Machine-learning estimates, not calculations

| formula | symmetry | case | method | remark | result |
|---|---|---|---|---|---|
| α-Al2O3 | - | nearest-neighbor pair of a Co interstitial and Ca at an Al site | estimated HSE06 | - | binding energy of the complex formed via Ca_Al(-1) + Co_i(-1) → Ca_Al–Co_i(-2) 0.16 eV |
| 3C-SiC | F-43m | Cl at an interstitial site with the Li_i defect as its nearest neighbour | ML-estimated HSE06 | shallow levels aren't counted | +2/0 charge-state transition energy above the VBM 1.55 eV |